Surrogate-model predictions for possibly hypothetical materials.

When S on P's site in BeP2 in C2/c is calculated with ML-r²SCAN with HSE06 band edges (remark: further charges may be stable), the transition level ε(+/0) measured from the VBM is 0.90 eV.